Surrogate-model predictions

Calculations on cubic HfN(100) grown on rhombohedral PdCoO2(01-15) with ML-estimated r2SCAN+rVV10 yield an ideal work of separation (W_sep) of 3.2 J m⁻².